Wherever a method is named below, the value is a machine-learned estimate of what it would give, not a calculation or measurement. Some random noise has been added.

Using ML-estimated r2SCAN meta-GGA, we find that the solute segregation energy (energy with the dopant at its preferred interface site less that with it in the semiconductor) for the Li/Si (111) heterointerface hosting tellurium at a site normally held by Si (remark: an idealized interface) is -3.1 eV.
For Si on C's site next to interstitial Au in C (Fd-3m), the ML-estimated HSE06 hybrid DFT pair binding energy for neutral pair from neutral constituents (positive means attraction) is 0.0 eV.
For an interface holding hydrogen at a coverage of 3/4 ML between In (101) and TiSi-terminated Ti5Si3 (10-11) (remark: this method has passed no lab check, and failed one on pairs that react), the relaxed separation work (lower of the values for leaving the impurity on the film or on the substrate) expected from ML-estimated r2SCAN+rVV10 is 1.24 J/m².
At the ML-estimated r2SCAN+rVV10 level, the work of adhesion (energy per area to part the interface into relaxed surfaces, leaving the impurity where the energy is lower) for Cu (111) deposited over 0.62 ML of hydrogen on ZnTiO3 (0001) (remark: this method failed a lab check: a work of adhesion's change between two substrates) is about 0.85 J/m².
Within ML-estimated r2SCAN meta-GGA, the segregation energy per atom (most stable interface position minus a position inside the semiconductor) for Y5Ge3 on Si (100) with interstitial gold at the interface (remark: an idealized interface) comes to -4.7 eV.
The interstitial trapping energy obtained with ML-estimated HSE06 hybrid DFT for the vacancy-dopant cluster GaV in diamond cubic Si with an interstitial copper atom attached (remark: all defects neutral) is 3.1 eV.
If you need the binding energy (positive if bound) for neutral pair from neutral constituents for Al_i–Pt_i in C-type Sc2O3, ML-estimated HSE06 hybrid DFT gives about 1.76 eV.
Within the ML-estimated HSE06 hybrid DFT approximation, the total binding energy (fully separated minus clustered, neutral charge states throughout) for a vacancy decorated with three As and one Sn on adjacent substitutional sites in elemental silicon takes the value 5.8 eV.
If you need the binding energy (positive if they attract) (between neutral defects) for an Al_i-Ni_i pair in anatase (TiO2), ML-estimated HSE06 hybrid DFT gives -0.53 eV.
Next is a Ti substitutional adjacent to a Mo substitutional in α-Ge, where ML-estimated HSE06 hybrid DFT puts the association energy for neutral pair from neutral constituents (energy cost of separating the pair) at 0.6 eV.
ML-estimated HSE06 hybrid DFT predicts the pairing energy for neutral pair from neutral constituents (isolated defects minus complex) for the Hf-O pair (Hf_W–O_S) in 2H-WS2 to be 0.7 eV.
The predicted solute segregation energy (energy with the dopant at its preferred interface site less that with it in the semiconductor) for boron occupying one Ge site at the interface between Al and Ge (100) (remark: an idealized interface), using ML-estimated r2SCAN meta-GGA, is about -0.1 eV.
For a system consisting of a phosphorus substitutional on zinc neighboring interstitial vanadium in zinc-blende ZnTe, the ML-estimated HSE06 hybrid DFT binding energy (positive if they attract) (between neutral defects) is 2.4 eV.
